Estimates, from a fitted model

For each compound: ML-estimated band gap [eV]; ML-estimated enthalpy of formation from the elements [eV per atom]; ML-estimated Debye θ [K]; ML-estimated highest phonon frequency [cm⁻¹]
Er2CuS4 1.58, -1.8, 261, 348
Be2ZnS3 4.33, -1.1, 514, 591
Ho2CoO4 2.95, -3.1, 389, 668
Rb3H5Zn 4.54, -0.30, 216, 1330
Ga0.9Hg0.1Sb0.96Te0.04 0.58, -0.19, 243, 231
NaWO2.55S0.45 1.73, -2.0, 341, 802
CsPbBr1.75Cl1.25 (Pnma) 2.58, -1.5, 130, 169
Ga2Cu3HgO7 2.10, -1.3, 345, 734
ZrK8Sb4 1.02, -0.60, 167, 224
Fe1.9Ti1.1O4 (Fd-3m) 1.35, -2.3, 484, 687
HoSBr 3.71, -2.3, 188, 296
Mo0.99Pt0.01S2 (P63/mmc) 1.82, -1.0, 306, 463
Mn0.04Zn0.96O 3.33, -1.8, 418, 561
P1.3As0.7O3 4.60, -1.9, 277, 1210
CuGaVO4 (C2/m) 1.56, -2.0, 456, 817
Ti0.99V0.01O2 3.18, -3.3, 755, 820
Hg3PSe4I 2.21, -0.23, 133, 423
SrPS2F 3.27, -1.9, 252, 631
Cu2GeSe1.85S1.15 1.19, -0.33, 269, 362
Cu2.85Mo0.15NbTe4 (P-43m) 1.33, -0.33, 206, 266
EuBi2O4 1.73, -2.0, 210, 603
BaBiClS2 1.67, -1.5, 193, 304
Rb2ReH12Lu 4.08, -0.28, 232, 2013
K2NbCuO4 3.09, -2.2, 276, 881
NdSeCl 2.34, -2.4, 255, 234
RuNF 1.44, -0.69, 455, 737
Cd0.71Zn0.29S (Fm-3m) 2.55, -0.78, 284, 231
IMg2N 3.29, -1.0, 335, 535
Hf0.9Mn0.1S2 1.97, -1.7, 237, 345
CsYGeS4 3.26, -1.5, 211, 438
Sn2SbSe2I2.8Cl0.2 1.52, -0.38, 139, 224
Sr3Y3Cu6O14 1.52, -2.3, 447, 608